Neural-network predictions for materials that may not exist (not first-principles results)

According to ML-r²SCAN and r²SCAN+rVV10, Sr2B2Te5 [P1] has an ion-clamped dielectric constant of 6.3. According to ML-r²SCAN+rVV10 with HSE06 band edges, Rh(111) on BAs(110) (zinc blende structure) has a Schottky barrier height for electrons of 1.6 eV. At the ML-r²SCAN level, Na2CeO3 [C2/m] shows a mh* of 5 m₀. At the ML model of a dielectric-dependent hybrid+SOC level, LaInO3/K0.5Ag0.5Ta0.25Nb0.75O3 on SrTiO3(001) (remark: this method failed a lab check) shows a valence band offset ΔEv (positive if lower in K0.5Ag0.5Ta0.25Nb0.75O3) of -0.1 eV. According to ML-r²SCAN, the (201) surface of Ca3Al2O6 [C2/m] has an IP of 4.9 eV. According to ML-r²SCAN+rVV10, Co(0001) on B2O3(01−11) (trigonal boria structure) (remark: this method failed a lab check) has an interfacial work of separation of 0.5 J/m^2. According to ML-r²SCAN+U, CuHfF6 [P-1] has an estimated bandgap energy of 2.8 eV. According to ML-r²SCAN, amorphous Zr62Co24Ni6Li8 (remark: a learned potential made the glass) has a mass density (ρ) of 6.8 g/cm^3. According to ML-HSE06, CeNp3Fe3Pb2S18 [R-3m] has an estimated bandgap energy of 0.7 eV. According to ML-r²SCAN, Mg2IrTeO6 [P2_1/c] has an enthalpy of formation of -1.7 eV atom⁻¹. According to ML-r²SCAN, molybdenum containing dissolved beryllium at 550 kelvin has a free energy of grain boundary segregation of -1.4 eV. According to ML-r²SCAN+rVV10, amorphous Al0.95B0.05O0.309N0.794 (remark: a learned potential made the glass) has a ΔEf of -1.8 eV atom⁻¹. According to ML-HSE06, LiCr5Te8 [R-3] has an estimated bandgap energy of 0.0 eV. According to ML-HSE06, dicalcium germanate(100) [Fd-3m] (from the bulk band edges) has an IP of 7.8 eV. At the ML-r²SCAN level, the (001) surface of Rb2Ni3US6 [Fmmm] (from the bulk band edges) shows an IP of 2.7 eV. According to ML-HSE06, Bi2ZnZrO6 [Pc] has an estimated bandgap energy of 3.9 eV. At the ML-r²SCAN level, the Ta/4H-SiC(000-1) contact shows a γ_int of 1.0 J/m^2. According to ML-HSE06, BaAl4ZnGe3 [I4/mmm] has an estimated bandgap energy of 0.0 eV. At the ML-r²SCAN+rVV10 with HSE06 band edges level, La at the S position (La_S) in diantimony trisulfide [C2/m] (optimal growth conditions for forming the defect) (remark: further charges may be stable) shows a defect formation energy with EF halfway between the VBM and CBM of 2.1 eV. According to ML-r²SCAN, LiCa3C20(001) [Pmmm] has an E_surf of 0.3 J/m^2. According to ML-r²SCAN, Ba2Na3Pt6S12 [P6_3mc] has an ε_elec from r2SCAN of 7.6. According to ML-HSE06, Ba3Y2VGaPbO12 [Imm2] has an estimated bandgap energy of 3.1 eV. At the ML-r²SCAN+U+rVV10 and HSE06 level, Mg3VSe4 [P-43m] shows an εs of 6.3. At the ML-HSE06+SOC level, the Ga0.0625In0.9375As/GaAs heterojunction, (110) orientation, at the in-plane lattice constant of InP (remark: this method failed a lab check) shows a conduction band offset ΔEc (positive if lower in In0.9375Ga0.0625As) of 0.1 eV.